Values estimated by a neural network

Crystal; Symmetry; Method; Result
K6Te2O9; C2/c; ML-r2SCAN shifted to the HSE06 gap; photon energy at which the direct absorption coefficient reaches 1 μm⁻¹ 4.2 eV
C8H10CoN4O6Se2; #2; ML-r2SCAN+rVV10; CB1–CB2 separation within the CBM spin channel 0.1 eV